# Learned estimates of DFT results for possibly hypothetical materials (not first-principles results)

Ga11 Hf24 Ta30 in I4/m, #87
functional: ML-r²SCAN
G: 57 GPa